Formula & Symmetry & Case & Method & Work function φ [eV] \\
\hline
orthorhombic CeOsPd & Imma & (123) slab & ML-r2SCAN meta-GGA & 3.37 \\